A machine-learned model estimated all of the following values to approximate the stated functional; they are not calculations or measurements. Some random noise has been added.

Checked the ML-hybrid DFT (HSE06) pair binding energy (neutral pair from neutral constituents, > 0 is attractive) for O in an interstitial position complexed with Fe in an interstitial position in α-germanium and got 0.56 eV.
As for S at the Ge position next to Sn at the Ge position in zinc-blende SiGe (F-43m, no. 216, ordered alloy structure), the binding energy Eb for neutral pair from neutral constituents (> 0 is attractive) with ML-hybrid DFT (HSE06) comes out at 0.4 eV.
Here the interstitial detachment energy (cost of moving the added interstitial far from the cluster, all species neutral) for a monovacancy with three C substituted in its first shell in silicon with the Cr interstitial attached is given by ML-hybrid DFT (HSE06) as 3.4 eV.
Using ML-hybrid DFT (HSE06), we find that the pair binding energy (energy released on pairing) for neutral defects for Cr on Si's site next to interstitial Mn in zinc-blende SiGe (F-43m, an ordered alloy) is 2.3 eV.
The ML-hybrid DFT (HSE06) result for the pair binding energy (neutral defects, positive means attraction) of a fluorine interstitial paired with iron on the germanium site (F_i–Fe_Ge) in zinc-blende SiGe (an ordered alloy) is 0.56 eV.
Result for interstitial Cr next to interstitial Nb in diamond-cubic Ge (Fd-3m), ML-hybrid DFT (HSE06) level, pair binding energy (positive means attraction) for neutral pair from neutral constituents: about 2.07 eV.
Within the ML-hybrid DFT (HSE06) approximation, the binding energy (positive if bound) for neutral defects for the (Cd_Ge + Sr_Si) complex in zinc-blende SiGe (long-range-ordered alloy) takes the value about 1.9 eV.
The short answer is that the ML-hybrid DFT (HSE06) pair binding energy for neutral pair from neutral constituents (positive if bound) for a substitutional vanadium impurity adjacent to a substitutional Y impurity in α-germanium is 2.8 eV.
Our ML-hybrid DFT (HSE06) estimate of the binding energy for neutral defects (> 0 is attractive) for a nearest-neighbor Nb_Ge–Ta_Ge pair in zinc blende SiGe (atomically ordered alloy) is 0.8 eV.
The association energy (positive means attraction) for neutral defects that ML-hybrid DFT (HSE06) assigns to a Ta_{Si}-Cd_{Ge} pair in zinc blende Si0.5Ge0.5 (F-43m, long-range-ordered alloy) is 1.7 eV.
Q: What is the ML-hybrid DFT (HSE06) complex binding energy for neutral defects (> 0 is attractive) for a W interstitial defect neighboring substitutional Nb (W_i–Nb_Ge) in α-germanium? A: 1.6 eV.
Property: pairing energy (positive if bound) for neutral defects; system: Sn on Si's site next to vanadium on Si's site in zinc-blende SiGe (F-43m, an ordered alloy); ML-hybrid DFT (HSE06) value: 0.3 eV.
For reference, the ML-hybrid DFT (HSE06) complex binding energy (> 0 is attractive) for neutral pair from neutral constituents for Na on Si's site next to interstitial Cl in diamond cubic Si (Fd-3m) is about 2.7 eV.
The binding energy of the complex (positive = bound) for neutral pair from neutral constituents obtained with ML-hybrid DFT (HSE06) for interstitial Cr next to interstitial Mn in diamond-cubic Ge (Fd-3m) is about 2.1 eV.
